Estimated by a model fitted to DFT

Crystal	Symmetry	Case	Theory	Result
HfO2	Pca21	In on Hf's site next to Ta on Hf's site	ML-HSE	pair binding energy for (In_Hf-Ta_Hf)′ from In_Hf′ + Ta_Hf^× (> 0 is attractive) 0.08 eV
3C-SiC	F-43m	vacancy-mediated K diffusion on the Si sublattice, singly positive	ML-estimated r²SCAN	migration barrier 5.03 eV